Estimates from a network trained on simulations for real and hypothetical materials (not calculations)

Y(0001)/monolayer α-In₂Se₃ (tetrahedral In down) contact | ML-r²SCAN+rVV10 with HSE06 band edges (remark: this method failed a lab check) | n-type Schottky barrier 0.39 eV
V(110)/monolayer Sb₂Te₃ contact | ML-r²SCAN+rVV10 with HSE06 band edges (remark: this method failed a lab check) | n-type Schottky barrier -0.18 eV